Estimates for ideal, clean interfaces

Calculations on Fdd2 Y3Ge5(001) on Pbca PdSe2(001) with ML-estimated r2SCAN+rVV10 (remark: this method failed a lab check: work of separation) yield a work of separation of 0.94 J/m².

Calculations on cubic SrZrO3(100) with an α-V3S(100) overlayer with ML-estimated r2SCAN+rVV10 (remark: this method failed a lab check: work of separation) yield a work of separation of 2.07 J/m².

Calculations on orthorhombic NiSi(111) with a tetragonal TaRu(101) overlayer with ML-estimated r2SCAN+rVV10 yield a work of separation of 4.26 J/m².

With ML-estimated r2SCAN+rVV10, we obtain for hexagonal GaN(11-20) with an orthorhombic CsS(101) overlayer a work of separation of 0.53 J/m².

Calculations on SiO2(101) (I-42d) with a tetragonal Ta2B(101) overlayer with ML-estimated r2SCAN+rVV10 (remark: this method failed a lab check: work of separation) yield a work of separation of 2.9 J/m².

Calculations on Pm-3m TmAu(100) on Pnma Ca2Si(001) with ML-estimated r2SCAN+rVV10 (remark: this method failed a lab check: work of separation) yield a work of separation of 1.88 J/m².

Calculations on Cmcm NiB(010) on Fd-3m LaMg2(100) with ML-estimated r2SCAN+rVV10 yield a work of separation of 2.32 J/m².

Calculations on cubic TiRu(110) with an orthorhombic HfSi(110) overlayer with ML-estimated r2SCAN+rVV10 yield a work of separation of 3.68 J/m².

With ML-estimated r2SCAN+rVV10, we obtain for Fm-3m NdSe(100) on Fdd2 Y3Ge5(001) a work of separation of 1.42 J/m².

With ML-estimated r2SCAN+rVV10, we obtain for B-terminated HfB2(0001) with a V(110) overlayer (remark: this method has passed no lab check, and failed one on pairs that react) a work of separation of 6.69 J/m².

With ML-estimated r2SCAN+rVV10, we obtain for rhombohedral AlF3(01-12) with a cubic LaPb3(100) overlayer (remark: this method failed a lab check: work of separation) a work of separation of 0.75 J/m².

With ML-estimated r2SCAN+rVV10, we obtain for hexagonal InGaO3(0001) with an orthorhombic SiS2(100) overlayer a work of separation of 0.19 J/m².

With ML-estimated r2SCAN+rVV10, we obtain for hexagonal CuS(0001) with a hexagonal YGa2(0001) overlayer a work of separation of 3.98 J/m².

Calculations on rhombohedral ZnTiO3(0001) with a cubic C(111) overlayer with ML-estimated r2SCAN+rVV10 yield a work of separation of 0.72 J/m².

Calculations on orthorhombic Ba2In2O5(100) with a monoclinic Co2Al9(001) overlayer with ML-estimated r2SCAN+rVV10 (remark: this method failed a lab check: work of separation) yield a work of separation of 2.68 J/m².

Calculations on Pnma YCuS2(100) on Pnma GeSe(100) with ML-estimated r2SCAN+rVV10 yield a work of separation of 0.3 J/m².

Calculations on cubic Tl2PtCl6(100) with a monoclinic NbAs2(20-1) overlayer with ML-estimated r2SCAN+rVV10 (remark: this method failed a lab check: work of separation) yield a work of separation of 0.45 J/m².

Calculations on MgCu2-type YNi2(111) with a cubic TaN(100) overlayer with ML-estimated r2SCAN+rVV10 yield a work of separation of 2.52 J/m².

Calculations on orthorhombic InOF(101) with a rhombohedral Bi2Se3(0001) overlayer with ML-estimated r2SCAN+rVV10 yield a work of separation of 0.26 J/m².

Calculations on orthorhombic GdAlO3(001) with an orthorhombic ScAlO3(001) overlayer with ML-estimated r2SCAN+rVV10 yield a work of separation of 3.93 J/m².

Calculations on hexagonal ZnO(0001)A with a hexagonal GaN(0001)B overlayer with ML-estimated r2SCAN+rVV10 yield a work of separation of 5.1 J/m².

Calculations on Pnma CaSnO3(001) on Fm-3m Na2O(110) with ML-estimated r2SCAN+rVV10 yield a work of separation of 1.59 J/m².

Calculations on NaTaO3(120) with a TiN(001) overlayer with ML-estimated r2SCAN+rVV10 (remark: this method failed a lab check: a work of adhesion's change between two substrates) yield a work of separation of 0.86 J/m².

Calculations on cubic YMg(110) with a tetragonal W2B(001) overlayer with ML-estimated r2SCAN+rVV10 yield a work of separation of 3.39 J/m².